Estimated by a model fitted to DFT

1. cubic LaPd₃ (111)/MAX-phase Zr₂InN (0001) junction: ML-estimated r²SCAN+rVV10 work of separation 3.26 J/m²
2. bcc Na (111)/fcc Rh (111) junction: ML-estimated r²SCAN+rVV10 work of separation 1.73 J/m²
3. C2/m TaSb2(20-1) on Cmc21 Al4CO4(010): ML-estimated r²SCAN+rVV10 (remark: this method failed a lab check: work of separation) work of separation 0.69 J/m²
4. Im-3m Nb(110) on P21/m PbTi3O7(100): ML-estimated r²SCAN+rVV10 (remark: this method failed a lab check: work of separation) work of separation 1.99 J/m²
5. AlB2-type YSi₂ (112̄0)/rhombohedral CrGeTe₃ (0001) junction: ML-estimated r²SCAN+rVV10 (remark: this method failed a lab check: work of separation) work of separation 0.66 J/m²
6. rhombohedral CaSnF₆ (011̄2)/orthorhombic SrSnO₃ (001) junction: ML-estimated r²SCAN+rVV10 work of separation 1.2 J/m²
7. hexagonal Ru (101̄0)/tetragonal Cu₂WS₄ (001) junction: ML-estimated r²SCAN+rVV10 (remark: this method failed a lab check: work of separation) work of separation 1.96 J/m²
8. hexagonal PdTe (101̄0)/orthorhombic SrHfO₃ (001) junction: ML-estimated r²SCAN+rVV10 (remark: this method failed a lab check: work of separation) work of separation 0.66 J/m²
9. fcc Cu (110)/cubic LaPt₂ (110) junction: ML-estimated r²SCAN+rVV10 work of separation 3.02 J/m²
10. monoclinic Bi₂In₄S₉ (001)/zinc-blende BeTe (110) junction: ML-estimated r²SCAN+rVV10 work of separation 0.92 J/m²
11. monoclinic ZnV₂O₆ (001)/cubic GeTe (100) junction: ML-estimated r²SCAN+rVV10 work of separation 0.26 J/m²
12. bcc Cs (100)/half-Heusler LiAlSi (100) junction: ML-estimated r²SCAN+rVV10 (remark: this method failed a lab check: work of separation) work of separation 1.09 J/m²
13. cubic Nb₃Sn (100)/rhombohedral CdCN₂ (011̄2) junction: ML-estimated r²SCAN+rVV10 (remark: this method failed a lab check: work of separation) work of separation 1.8 J/m²
14. hexagonal BN (0001)/rock-salt LiI (100) junction: ML-estimated r²SCAN+rVV10 work of separation 0.24 J/m²
15. hexagonal MnAs (101̄0)/cubic V₃Sn (100) junction: ML-estimated r²SCAN+rVV10 work of separation 2.77 J/m²
16. hexagonal Hf₅Si₃ (101̄0)/orthorhombic TlF (100) junction: ML-estimated r²SCAN+rVV10 (remark: this method failed a lab check: work of separation) work of separation 1.27 J/m²
17. P213 RuGe(110) on P3221 SiO2(01-11): ML-estimated r²SCAN+rVV10 work of separation 1.23 J/m²
18. orthorhombic FeAl₆ (100)/monoclinic Cu₂SiS₃ (010) junction: ML-estimated r²SCAN+rVV10 (remark: this method failed a lab check: work of separation) work of separation 1.17 J/m²
19. orthorhombic TiGe₂ (111)/cubic CdTe (110) junction: ML-estimated r²SCAN+rVV10 (remark: this method failed a lab check: work of separation) work of separation 0.46 J/m²
20. monoclinic Nb₂Se₃ (101̄)/orthorhombic Sr₂PdO₃ (001) junction: ML-estimated r²SCAN+rVV10 (remark: this method failed a lab check: work of separation) work of separation 0.57 J/m²
21. cubic Nb₃Ge (100)/bcc K (100) junction: ML-estimated r²SCAN+rVV10 work of separation 1.1 J/m²
22. I4/mmm Pt2Si(112) on Pm-3m CoGa(110): ML-estimated r²SCAN+rVV10 work of separation 3.42 J/m²
23. Ti (0001) in contact with VC (110) (rock salt structure): ML-estimated r²SCAN+rVV10 (remark: this method has passed no lab check, and failed one on pairs that react) work of separation 5.91 J/m²
24. cubic Ir (110)/cubic Co₂MnSi (110) junction: ML-estimated r²SCAN+rVV10 work of separation 5.38 J/m²
25. α-Pt₂Si (112)/cubic Pd₃Sn (100) junction: ML-estimated r²SCAN+rVV10 work of separation 3.33 J/m²
26. cubic CdF₂ (111)/cubic AlP (111)A junction: ML-estimated r²SCAN+rVV10 work of separation 1.89 J/m²
27. hexagonal WSe₂ (0001)/cubic PbS (111) junction: ML-estimated r²SCAN+rVV10 work of separation 0.25 J/m²
28. I4/mmm Pa(101) on Fm-3m PbSe(100): ML-estimated r²SCAN+rVV10 (remark: this method failed a lab check: work of separation) work of separation 2.29 J/m²
29. cubic LuMg (111)/rhombohedral ZnTiO₃ (0001) junction: ML-estimated r²SCAN+rVV10 (remark: this method failed a lab check: work of separation) work of separation 3.71 J/m²
30. P63/mmc Pt2Si3(0001) on Fd-3m LiGa(111): ML-estimated r²SCAN+rVV10 work of separation 1.85 J/m²
31. orthorhombic LiC (101)/TiSi2-type RuAl₂ (111) junction: ML-estimated r²SCAN+rVV10 work of separation 1.15 J/m²
32. fcc Au (111)/cubic Mo₃Ge (100) junction: ML-estimated r²SCAN+rVV10 work of separation 3.09 J/m²